Estimates, from a fitted model

Q: What is the ML-estimated mean atomic volume of Ba2DyPaTe6 (barium dysprosium protactinium telluride)?
A: 38 Å³.